{"compound": "Mg3B5", "space_group": "Cmmm", "method": "ML-r2SCAN", "plasma frequency [eV]": 5.10}
{"compound": "orthorhombic Gd3Rh2Sc3", "space_group": "Cmcm", "method": "ML-r2SCAN", "plasma frequency [eV]": 2.06}
{"compound": "tetragonal FeRhAl2", "space_group": "I4/mmm", "method": "ML-r2SCAN", "plasma frequency [eV]": 3.36}
{"compound": "tetragonal ZrTaPdRu", "space_group": "P4mm", "method": "ML-r2SCAN", "plasma frequency [eV]": 4.35}
{"compound": "tetragonal Ga5Al4", "space_group": "I4/mmm", "method": "ML-r2SCAN", "plasma frequency [eV]": 9.91}
{"compound": "LaZn", "space_group": "Imma", "method": "ML-r2SCAN", "plasma frequency [eV]": 3.89}
{"compound": "tetragonal Ca2Rh4Ir2C", "space_group": "I4/mmm", "method": "ML-r2SCAN", "plasma frequency [eV]": 5.05}
{"compound": "trigonal SnAs2Ir3Pd3", "space_group": "P3m1", "method": "ML-r2SCAN", "plasma frequency [eV]": 4.34}
{"compound": "orthorhombic Ba2AuGa5", "space_group": "Cmcm", "method": "ML-r2SCAN", "plasma frequency [eV]": 2.67}
{"compound": "orthorhombic Sc6Pd5Sn", "space_group": "Cmmm", "method": "ML-r2SCAN", "plasma frequency [eV]": 4.16}
{"compound": "Ti3Al3Co9C5", "space_group": "C2", "method": "ML-r2SCAN", "plasma frequency [eV]": 1.49}
{"compound": "tetragonal LaSmGa2Pd2", "space_group": "I-4m2", "method": "ML-r2SCAN", "plasma frequency [eV]": 3.81}
{"compound": "Pd4PAl3", "space_group": "R3", "method": "ML-r2SCAN", "plasma frequency [eV]": 3.52}
{"compound": "orthorhombic HoNiPd2Se5", "space_group": "Pmn21", "method": "ML-r2SCAN", "plasma frequency [eV]": 1.90}
{"compound": "trigonal Li3CaSi8", "space_group": "P-3m1", "method": "ML-r2SCAN, from the Fermi surface", "mean plasma frequency [eV]": 3.02}
{"compound": "Ba2Fe2Zn7", "space_group": "Ama2", "method": "ML-r2SCAN", "plasma frequency [eV]": 2.33}
{"compound": "tetragonal CaLa7Y8Co16", "space_group": "P-4n2", "method": "ML-r2SCAN", "plasma frequency [eV]": 2.27}
{"compound": "monoclinic Mg2SnAs", "space_group": "P21/c", "method": "ML-r2SCAN, from the Fermi surface", "mean plasma frequency [eV]": 2.91}
{"compound": "Ba2Zn3Al4Sn", "space_group": "P-4m2", "method": "ML-r2SCAN", "plasma frequency [eV]": 4.05}
{"compound": "tetragonal Au5SnTe", "space_group": "P4/mmm", "method": "ML-r2SCAN", "plasma frequency [eV]": 5.47}
{"compound": "orthorhombic SrBiSb", "space_group": "Cmmm", "method": "ML-r2SCAN+rVV10", "plasma frequency [eV]": 4.67}
{"compound": "monoclinic Zr6Sc21Cr3FePd", "space_group": "C2/m", "method": "ML-r2SCAN", "plasma frequency [eV]": 1.45}
{"compound": "monoclinic NaSm2Fe2Ni8Rh10", "space_group": "P2", "method": "ML-r2SCAN", "plasma frequency [eV]": 3.16}
{"compound": "tetragonal SnScInGa", "space_group": "P4mm", "method": "ML-r2SCAN", "plasma frequency [eV]": 6.12}
{"compound": "tetragonal Ca3Zr12Ge5Pd10", "space_group": "P4/mmm", "method": "ML-r2SCAN", "plasma frequency [eV]": 2.61}
{"compound": "orthorhombic RePt2", "space_group": "Immm", "method": "ML-r2SCAN", "plasma frequency [eV]": 5.56}
{"compound": "trigonal Sc2Ga3Zn", "space_group": "P-3m1", "method": "ML-r2SCAN", "plasma frequency [eV]": 4.28}
{"compound": "orthorhombic MgTa4Nb2Ni6", "space_group": "Pmm2", "method": "ML-r2SCAN", "plasma frequency [eV]": 3.29}
{"compound": "CaCo4N4", "space_group": "I4/m", "method": "ML-r2SCAN, from the Fermi surface", "mean plasma frequency [eV]": 2.13}
{"compound": "Zr3AgO", "space_group": "Pm-3m", "method": "ML-r2SCAN", "plasma frequency [eV]": 3.81}
{"compound": "monoclinic Pt3Bi2S2", "space_group": "C2/m", "method": "ML-r2SCAN", "plasma frequency [eV]": 3.36}
{"compound": "rhombohedral Nb12IrBa6", "space_group": "R-3", "method": "ML-r2SCAN", "plasma frequency [eV]": 1.93}